{"compound": "PrBO3", "space_group": "P42/m", "method": "ML-r2SCAN+rVV10, quasi-harmonic to first order", "mean linear thermal expansion at 300 K by r2SCAN [10⁻⁶/K]": 8}
{"compound": "AgLiZnGeTe4", "space_group": "No. 82", "method": "ML-r2SCAN+rVV10, quasi-harmonic to first order", "mean linear thermal expansion at 300 K by r2SCAN [10⁻⁶/K]": 9}
{"compound": "NaCaMnO4", "space_group": "No. 63", "method": "ML-r²SCAN", "mean linear thermal expansion at 300 K [ppm/K]": 16}
{"compound": "CaSrLa4Be2O10", "space_group": "No. 4", "method": "ML-r2SCAN, quasi-harmonic to first order", "mean linear thermal expansion at 300 K by r2SCAN [10⁻⁶/K]": 12}
{"compound": "KGe3As3", "space_group": "No. 55", "method": "ML-r²SCAN", "mean linear thermal expansion at 300 K [ppm/K]": 16}
{"compound": "Nd3O4", "space_group": "No. 139", "method": "ML-r2SCAN, quasi-harmonic to first order", "mean linear thermal expansion at 300 K by r2SCAN [10⁻⁶/K]": 7}
{"compound": "Ta3Fe2Co5B7", "space_group": "No. 26", "method": "ML-r2SCAN, quasi-harmonic to first order", "mean linear thermal expansion at 300 K by r2SCAN [10⁻⁶/K]": 7}
{"compound": "BaTaVFeO6", "space_group": "No. 9", "method": "ML-r²SCAN", "mean linear thermal expansion at 300 K [ppm/K]": 8}
{"compound": "La12Hf4Sb3P6O4", "space_group": "C222", "method": "ML-r2SCAN+U", "mean linear thermal expansion at 300 K [ppm/K]": 9}
{"compound": "ScNbO4", "space_group": "No. 149", "method": "ML-r2SCAN, quasi-harmonic to first order", "mean linear thermal expansion at 300 K by r2SCAN [10⁻⁶/K]": 6}
{"compound": "Ca2Mg7Zn14CdAs16", "space_group": "No. 6", "method": "ML-r2SCAN, quasi-harmonic to first order", "mean linear thermal expansion at 300 K by r2SCAN [10⁻⁶/K]": 14}
{"compound": "LaPtSbO6", "space_group": "No. 149", "method": "ML-r2SCAN, quasi-harmonic to first order", "mean linear thermal expansion at 300 K by r2SCAN [10⁻⁶/K]": 3}
{"compound": "TiC", "space_group": "Fm-3m", "method": "ML-r2SCAN, quasi-harmonic to first order", "mean linear thermal expansion at 300 K by r2SCAN [10⁻⁶/K]": 6}
{"compound": "Ba2TiTaS6", "space_group": "No. 166", "method": "ML-r2SCAN+rVV10", "mean linear thermal expansion at 300 K [ppm/K]": 16}
{"compound": "AlHf4N3", "space_group": "P63/mmc", "method": "ML-r²SCAN", "mean linear thermal expansion at 300 K [ppm/K]": 7}
{"compound": "LaGa2P3", "space_group": "Imm2", "method": "ML-r²SCAN", "mean linear thermal expansion at 300 K [ppm/K]": 8}
{"compound": "Th2GaC", "space_group": "No. 194", "method": "ML-r2SCAN, quasi-harmonic to first order", "mean linear thermal expansion at 300 K by r2SCAN [10⁻⁶/K]": 9}
{"compound": "Hf8P4Se3SN4", "space_group": "Ima2", "method": "ML-r²SCAN", "mean linear thermal expansion at 300 K [ppm/K]": 7}
{"compound": "Rh2CoSn", "space_group": "No. 139", "method": "ML-r²SCAN", "mean linear thermal expansion at 300 K [ppm/K]": 11}
{"compound": "Mo3Cr3InGe", "space_group": "No. 206", "method": "ML-r2SCAN, quasi-harmonic to first order", "mean linear thermal expansion at 300 K by r2SCAN [10⁻⁶/K]": 10}
{"compound": "VI", "space_group": "P63/mmc", "method": "ML-r²SCAN", "mean linear thermal expansion at 300 K [ppm/K]": 21}
{"compound": "PuNbN3", "space_group": "No. 62", "method": "ML-r2SCAN, quasi-harmonic to first order", "mean linear thermal expansion at 300 K by r2SCAN [10⁻⁶/K]": 9}
{"compound": "MgZnHg4Te2O12", "space_group": "No. 123", "method": "ML-r²SCAN", "mean linear thermal expansion at 300 K [ppm/K]": 9}
{"compound": "Nb5Te4", "space_group": "No. 12", "method": "ML-r²SCAN", "mean linear thermal expansion at 300 K [ppm/K]": 11}